Within ML-r²SCAN+rVV10 with HSE06 band edges, a tetragonal Mo5Si3(110) contact to monoclinic XeF4(10-2) (remark: this method failed a lab check) is found to have an n-type Schottky barrier of 1.7 eV. Within ML-DFT (r2SCAN), a dilute Mn solute in Re (P63/mmc) is found to have a ΔH_sol (elemental solute reference) of 0.2 eV. Within ML-DFT (r2SCAN), Ta0.66Ba0.2Si0.14O2.13 glass (remark: a learned potential made the glass) is found to have a low-frequency dielectric constant of 15. Within ML-r²SCAN and r²SCAN+rVV10, HfNCl (hafnium nitride chloride) (R-3m) is found to have a static dielectric constant of 12. Within ML-r²SCAN+rVV10, the zircon-type TbAsO4(100)/hexagonal BeO(0001)A interface (remark: this method failed a lab check) is found to have a work of interfacial separation of 1.7 J/m². FeNi8Ge2 (Immm) was studied in ML-DFT-PBEsol, where its shear modulus G equals 77 GPa. Within ML-DFT (r2SCAN), Fe24Ir5(100) surface (I-43m) is found to have a r²SCAN ΔE_ads(F) of -1.4 eV. Within ML-DFT (r2SCAN), amorphous Zr44Pt30Hf14La12 oxynitride with 7% N (remark: a learned potential made the glass) is found to have a low-frequency dielectric constant of 21. Within ML-hybrid DFT (HSE06), a neutral O vacancy in Y2MgO2Se2 (R-3m) (O-rich conditions) is found to have a defect formation enthalpy ΔH_f of 6.6 eV. YMgZn4 (P6/mmm) was studied in ML-DFT (r2SCAN), where its bulk modulus B_0 equals 72 GPa. Within ML-r²SCAN+rVV10 with HSE06 band edges, the 1L InSe/VS2 interface (remark: this method failed a lab check) is found to have an n-type Schottky barrier of 1.4 eV. MgGe3Zn3 (P6_3/m) was studied in ML-DFT (r2SCAN), where its estimated band gap equals 0.0 eV. Within ML-DFT (r2SCAN), Ir at infinite dilution in fcc metallic rhodium is found to have a ΔH_sol (elemental solute reference) of 0.0 eV. Within ML-r²SCAN+rVV10 with HSE06 band edges, the 1L WS2/NiAl(110) interface (remark: this method failed a lab check) is found to have an n-type Schottky barrier of 0.7 eV. CaAgO2 (P4/nbm) was studied in ML-DFT (r2SCAN), where its bulk modulus B_0 equals 112 GPa. Within an ML model of a dielectric-dependent hybrid with spin–orbit coupling, the Ba0.5Pb0.5Zr0.5Sn0.5O3/SrZrO3 heterojunction, strained to Ba0.5Sr0.5ZrO3 (001) (remark: this method failed a lab check) is found to have a valence-band edge of the first layer above that of the second layer of 0.6 eV. Within ML-r²SCAN+U and HSE06, TbCrO3 (Pnma) is found to have a static dielectric constant of 16. Within ML-DFT (r2SCAN), LaMg5Hg2 (Immm) is found to have an electron-phonon resistivity at 300 K of 17 uOhm cm. Within ML-hybrid DFT (HSE06), Nb10Pd5Se12S18 (C2/m) is found to have an estimated band gap of 0.0 eV. Within ML-r²SCAN+rVV10, VO2Cl (dioxovanadium(V) chloride) (P2_12_12_1) is found to have a bulk modulus B_0 of 26 GPa. Within ML-hybrid DFT (HSE06), Se on Sb's site in ZnSb2O6 (P42/mnm) (remark: further charges may be stable) is found to have a transition level ε(+/0) measured from the VBM of 2.1 eV. Li2ThSb2 (P-3m1) was studied in ML-DFT (r2SCAN), where its ε_∞ equals 12. Within ML-DFT (r2SCAN), F3Rh2In3 (P-62m) is found to have a bulk modulus B_0 of 95 GPa. CaMg14TiO16(102) surface (P4/mmm) (from the bulk band edges) was studied in ML-hybrid DFT (HSE06), where its ionization energy equals 2.5 eV.